Values estimated by a neural network for possibly hypothetical materials.

BL MgB<sub>2</sub>Se<sub>6</sub> by ML-r2SCAN+rVV10 (remark: this method failed a lab check) → interfacial work of separation 0.264 J m-2
tetragonal LaOF (100)/4H SiC (11-20) heterostructure by ML-r2SCAN+rVV10 with HSE06 band edges → VBM of LaOF relative to SiC -2.80 eV